Source of all values: a machine-learned model estimating the named method's output, not calculations or measurements. Some random noise has been added.

If you need the dopant segregation energy (best interface site relative to the semiconductor interior, negative if the interface is preferred) for substitutional Se on the Si site located at the SiGe(110)/Li boundary (remark: an idealized interface), estimated r2SCAN gives -2.04 eV.
Q: What is the estimated r2SCAN segregation energy (minimum dopant energy over interface sites minus its energy within the semiconductor) for a single Mo interstitial in the interfacial region of Sr5Ge3/Ge(110) (remark: an idealized interface)? A: -2.3 eV.
Here the segregation energy (minimum dopant energy over interface sites minus its energy within the semiconductor) for NiSi on SiGe(110) with the P-on-Si substitution at the interface (remark: an idealized interface) is given by estimated r2SCAN as -1.08 eV.
Within estimated r2SCAN, the bulk-to-interface segregation energy for Sn on a host lattice site at the Zn (hcp)/Ge(001) interface (remark: an idealized interface) comes to about -0.3 eV.
The bulk-to-interface segregation energy for interstitial Cu at the junction of CaSi and Si(110) (remark: an idealized interface), according to estimated r2SCAN, is about -1.0 eV.
Applied to the RuO2 (rutile type)/Si(110) heterointerface hosting substitutional N (remark: an idealized interface), estimated r2SCAN gives the segregation energy (minimum dopant energy over interface sites minus its energy within the semiconductor) as -3.40 eV.
Note that the estimated r2SCAN interface segregation energy (lowest-energy interface site minus semiconductor bulk site) for Sn on the Si sublattice at the junction of amorphous Ca0.8Ge0.2O1.2 and SiGe(001) (remark: an idealized interface; a learned potential made the glass) is 0.0 eV.
For reference, the estimated r2SCAN interface segregation energy (referenced to the dopant inside the semiconductor, negative if the best interface site attracts it) for a single vanadium interstitial in the interfacial region of Bi/Si(111) (remark: an idealized interface) is about -0.8 eV.
